Q: What does ML-r2SCAN meta-GGA give for the (010) face of C11H21AlO6 in P-1?
A: The tensile surface stress τ averaged over in-plane directions is 0.06 N/m.

Task: estimate the ML-r2SCAN meta-GGA result for the (102) surface of Al3B3Rh2 in P4/mmm.
Answer: tensile surface stress τ averaged over in-plane directions 3.14 N/m

Q: What does ML-r2SCAN meta-GGA give for the (11-2) face of Al2CoGe2 (aluminum cobalt germanide) in C2/m?
A: The tensile surface stress τ averaged over in-plane directions is 1.75 N/m.

Task: estimate the ML-r2SCAN meta-GGA result for the (001) face of SrIr2P2 (strontium iridium phosphide) in I4/mmm.
Answer: tensile surface stress τ averaged over in-plane directions 0.83 N/m

Q: What does ML-r2SCAN meta-GGA give for the (0001) face of RbK2Sc(PO4)2 in P-3m1?
A: The tensile surface stress τ averaged over in-plane directions is 0.26 N/m.

Q: What does ML-r2SCAN meta-GGA give for the (110) face of intermetallic SrYFe4 in Fd-3m?
A: The tensile surface stress τ averaged over in-plane directions is 0.65 N/m.

Q: What does ML-r2SCAN meta-GGA give for the (101) face of BeAl2SiN4 in I-42m?
A: The tensile surface stress τ averaged over in-plane directions is -1.79 N/m.

Task: estimate the ML-r2SCAN meta-GGA result for the (201) face of intermetallic Tm2Au2Sr in P4/mbm.
Answer: tensile surface stress τ averaged over in-plane directions 0.66 N/m

Q: What does ML-r2SCAN+rVV10 give for the (100) face of AsSbS3 in Pnma?
A: The tensile surface stress τ averaged over in-plane directions is 0.15 N/m.

Q: What does ML-r2SCAN meta-GGA give for the (111) face of Sn2Se (tin selenide) in Pnnm?
A: The tensile surface stress τ averaged over in-plane directions is 0.32 N/m.

Task: estimate the ML-r2SCAN meta-GGA result for the (100) face of Mn11Si (manganese silicide) in Cmmm.
Answer: tensile surface stress τ averaged over in-plane directions 0.85 N/m

Task: estimate the ML-r2SCAN meta-GGA result for the (101) face of intermetallic Nb2W in I4/mmm.
Answer: tensile surface stress τ averaged over in-plane directions 2.66 N/m

Q: What does ML-r2SCAN+U+rVV10 give for the (100) face of MnScF3 (manganese scandium fluoride) in P-1?
A: The tensile surface stress τ averaged over in-plane directions is 0.22 N/m.

Task: estimate the ML-r2SCAN meta-GGA result for the (111) face of Sm2CuGe4O12 in P-1.
Answer: tensile surface stress τ averaged over in-plane directions 0.37 N/m

Q: What does ML-r2SCAN meta-GGA give for the (110) surface of Y3Se5 in Cmmm?
A: The tensile surface stress τ averaged over in-plane directions is 0.58 N/m.

Q: What does ML-r2SCAN meta-GGA give for the (100) face of CaCu9SiPt in P21/c?
A: The tensile surface stress τ averaged over in-plane directions is 1.13 N/m.